At the ML-DD-RSH-CAM level, Si on Al's site in Ca2Al4Te3S3 (P63/m) (remark: further charges may be stable) shows a transition level above valence band (+1/0) of 1.9 eV. According to ML-r²SCAN+D3, a-S-Sb-Ge (19 at.% Sb and 19 at.% Ge, balance S) (remark: a learned potential made the glass) has a formation energy of -0.3 eV/atom. At the ML-HSE06 + SOC level, In0.125Al0.8125Ga0.0625As0.0625P0.9375/In0.0625Al0.625Ga0.3125As on GaAs0.1875P0.8125(001) (remark: this method failed a lab check) shows an electron barrier from the first layer into the second of 0.2 eV. At the ML-r²SCAN+rVV10 level, the Sb (0001)–Zr-terminated Zr$_{2}$SnC (0001) interface (remark: this method failed a lab check) shows a work of separation of 2.1 J/m².